These calculated values have been blurred a little, so none is exact.

Question: For Te incorporated on the As sublattice at the Al₀.₅Ga₀.₅As-on-GaAs(001) interface (areal density 1.56 × 10¹⁴ cm⁻²), what is the segregation energy (from the interior of GaAs) in approximate r²SCAN? Answer: 0.02 eV.
If you need the segregation energy (from the interior of In0.5Ga0.5P) for Mg substituting for Ga or In at the In₀.₅Ga₀.₅P/GaAs(001) interface (areal density 1.56 × 10¹⁴ cm⁻²), approximate HSE06 gives about -0.1 eV.
When Sc in place of Al, Ga or In at the interface of In0.5Al0.5As on In0.5Ga0.5As(001) (1.44×10¹⁴ per cm²) is treated with approximate HSE06, the segregation energy (from the interior of In0.5Ga0.5As) is about 0.0 eV.
We report the approximate r²SCAN segregation energy (from the interior of Si) for H as an interstitial at the interface of Si0.75Ge0.25 on Si(110) (1.19×10¹⁴ per cm²) (remark: the alloy is an ordered stand-in) as 0.0 eV.
The approximate r²SCAN value of the segregation energy (from the interior of GaAs) for S substituting for As or P at the In₀.₅Ga₀.₅P/GaAs(001) interface (areal density 1.56 × 10¹⁴ cm⁻²) is -0.19 eV.
